Predictions of a model fitted to DFT for materials that may not exist (not simulated directly).

AlW(PO4)3 [R-3] by ML-r²SCAN => volume 13 Å³/atom
GdFeWO6 [Pc] by ML-r²SCAN+U => volume 12 Å³/atom
In3Cu2Ag [R32] by ML-r²SCAN => volume 19 Å³/atom
Co2Ga [I4/mmm] by ML-r²SCAN => volume 12 Å³/atom
Ho2MoFe3 [R-3m] by ML-PBEsol => volume 16 Å³/atom
Sc2Nb6Si3Ge [I4/mmm] by ML-vdW-DF3-opt2 => volume 17 Å³/atom
HfTiSrCu [P4mm] by ML-r²SCAN => volume 23 Å³/atom
Ru6Cu7Ge2Si3 [P4/mmm] by ML-r²SCAN => volume 12 Å³/atom